Surrogate-model predictions

ML-predicted HSE06 run on β-Si3N4 (P63/m), nearest-neighbor pair of a lutetium atom occupying a silicon site and aluminum on the silicon site finished: binding energy for Al_Si(-1) + Lu_Si(-1) → Al_Si–Lu_Si(-2) = -0.72 eV
ML-predicted HSE06 run on 4H-SiC, interstitial Co paired with a N_i interstitial finished: defect-pair binding energy for Co_i(+1) + N_i(0) → Co_i–N_i(+1) = 1.35 eV
ML-predicted HSE06 run on zinc-blende GaAs, Hf on Ga's site next to In on Ga's site finished: binding energy (positive if they attract) (Fermi level at the valence band's top) = 0.01 eV
ML-HSE06 run on α-quartz SiO2, single F interstitial adjacent to substitutional Sb on the Si site finished: binding energy evaluated at the conduction band's bottom = -0.18 eV
estimated HSE06 run on cubic Sc2O3, complex of substitutional fluorine on the oxygen sublattice and a Ti_Sc substitution finished: binding energy of the pair in charge state 0 = 0.62 eV
surrogate HSE06 run on wurtzite BeO, nearest-neighbor pair of C substituting for O and a C atom occupying a Be site finished: binding energy (attraction positive) for C_Be(+2) + C_O(-2) → C_Be–C_O(0) = 6.74 eV
ML-HSE06 run on wurtzite GaN, carbon interstitial beside substitutional sulfur on the nitrogen sublattice finished: fixed-charge binding energy for S_N(+1) + C_i(0) → S_N–C_i(+1) = -0.14 eV
ML-HSE06 run on hexagonal La2O3, nearest-neighbor pair of interstitial nickel and substitutional silicon on the lanthanum sublattice finished: binding energy for all-neutral constituents = 1.03 eV